# A fitted model's guesses for materials that may not exist (not first-principles results)

Compound; Space group; Theory; Result
C₈H₇ClN₂; C2/c; ML-HSE06; refractive index (RI) 1.72
Zr₅MnZn₄; P4/mmm; ML-r2SCAN; SOC-corrected cohesive energy 3.93 eV atom⁻¹